Estimates from a network trained on simulations for materials that may not exist (not first-principles results):

Ba3InSe4F (P6_3/m, No. 176) by ML-r²SCAN+rVV10 -> mh* along c 1.38 m_e
AsH16C10SCl9 (R3m, No. 160) by ML-r²SCAN with spin–orbit coupling -> r2SCAN gap with SOC 3.44 eV
La2ZnGa2 (C2/m, No. 12) by ML-r²SCAN -> bulk modulus of elasticity 56 GPa
RaBi2O4 (Pnma, No. 62) by ML-r²SCAN -> valence-band density-of-states effective mass 5.0 m_e
CoIr4 (I4/m, No. 87) by ML-r²SCAN -> lowest volume plasmon energy Ep 16.9 eV
CoGaCr2O6 (R3) by ML-r²SCAN+U -> valence-band density-of-states effective mass 10.6 m_e
bromine(I) chloride (BrCl) (P2_1/c, No. 14) by ML-r²SCAN+rVV10 shifted to the HSE06 gap -> refractive index at 589 nm 2.44
DyAuTe2 (Pbcm) by ML-r²SCAN+rVV10 -> vibrational Helmholtz free energy at 1000 K -555 meV atom⁻¹